zinc-blende ZnTe(110)/tetragonal BaMoO₄(001), lattice match 2 was studied in ML-r2SCAN+rVV10 with HSE06 band edges, where its ΔEv (ZnTe relative to BaMoO₄) equals 3.40 eV. Within ML-r2SCAN with HSE06's shift, a-SiAlOxNy (Si:Al = 66:34, O:N = 87:13) (remark: a learned potential made the glass; this method failed a lab check) is found to have a predicted band gap energy by the Tauc method of 6.03 eV. The (1 1 0) facet of cubic Sc-Pd compound ScPd₂ in Fd3̄m, no. 227 was studied in ML-DFT-r2SCAN, where its specific surface energy equals 1.43 J/m². Within ML-DFT-r2SCAN, amorphous Si82Nb10Al8 oxynitride with 20% N (remark: a learned potential made the glass) is found to have a predicted energy gap including band tails of 2.41 eV. Within ML-DFT-r2SCAN, the a-SiO₂/a-HfO₂ heterostructure with a ternary oxide interlayer of 50 cation% Ra and 50 cation% Ho (remark: a learned potential made the glass; this method failed a lab check; the HfO2 is largely crystalline) is found to have a gate threshold voltage shift of -0.734 V. orthorhombic Li-Zn-Bi compound LiZnBi₂ in Immm, no. 71 was studied in ML-r2SCAN+rVV10, where its heat of formation equals -0.12 eV atom⁻¹. Within ML-DFT-r2SCAN, monoclinic chromium cobalt arsenide CrCo₃As₄ in Pm, no. 6 is found to have a predicted E_gap of 0.00 eV. Within ML-DFT-r2SCAN, a single beryllium impurity atom in cubic Zn in I4̄3m, no. 217 is found to have a solution enthalpy referenced to the pure solute element of 0.40 eV.